Estimated by a model fitted to DFT

ML-r2SCAN+rVV10 gives antiperovskite Ti3AlC(100) deposited on thortveitite-type Lu2Si2O7(110) (remark: this method failed a lab check: work of separation) a work of separation of 1.4 J/m².

ML-r2SCAN+rVV10 gives α-V3S(110) deposited on tetragonal CdSiAs2(110) (remark: this method failed a lab check: work of separation) a work of separation of 1.8 J/m².

ML-r2SCAN+rVV10 predicts that zircon-type CaCrO4(101) deposited on TiSi2-type RuAl2(111) has a work of separation of 2.12 J/m².

ML-r2SCAN+rVV10 predicts that cubic Mo3Si(110) deposited on hexagonal Hf5Ge3(10-10) has a work of separation of 4.72 J/m².

ML-r2SCAN+rVV10 predicts that cubic MgAu(110) deposited on cubic CaF2(111) (remark: this method failed a lab check: work of separation) has a work of separation of 0.66 J/m².

ML-r2SCAN+rVV10 gives rhombohedral Ba2PCl(0001) deposited on rhombohedral Sr2NI(0001) a work of separation of 0.68 J/m².

ML-r2SCAN+rVV10 predicts that AlB2-type YSi2(11-20) deposited on cubic SrF2(111) (remark: this method failed a lab check: work of separation) has a work of separation of 0.81 J/m².

ML-r2SCAN+rVV10 predicts that cubic AcH2(111) deposited on C49 ZrSi2(021) has a work of separation of 1.78 J/m².